Calculated results with some random noise added

baddeleyite (ZrO₂), oxygen-oxygen pair (Oᵢ–Oᵢ); approximate DFT-HSE06; binding energy of the complex (positive = bound) for Oᵢ (q = -2) + Oᵢ (q = -2) -> (Oᵢ–Oᵢ) (q = -4) -0.63 eV
sapphire (Al₂O₃), vacancy-germanium pair (V_{Al}–Ge_{Al}); approximate DFT-HSE06 (remark: Ge_Al–v_Al(+2) can rearrange into a lower defect; the host may rearrange around Ge_Al–v_Al(+2); Ge_Al–v_Al can rearrange into a lower defect; the host may rearrange around v_Al(+1); v_Al can rearrange into a lower defect); binding energy of the complex (positive = bound) for Ge_{Al} (q = +1) + V_{Al} (q = +1) -> (Ge_{Al}–V_{Al}) (q = +2) -0.16 eV
wurtzite GaN (P6₃mc), carbon-boron pair (C_{Ga}–B_{Ga}); approximate DFT-HSE06; binding energy of the complex (positive = bound) for neutral defects 0.46 eV
monoclinic HfO₂, strontium-indium pair (Sr_{Hf}–In_{Hf}); approximate DFT-HSE06 (remark: the host may rearrange around In_Hf–Sr_Hf(0); the host may rearrange around Sr_Hf(0)); binding energy of the complex (positive = bound) for neutral defects 0.66 eV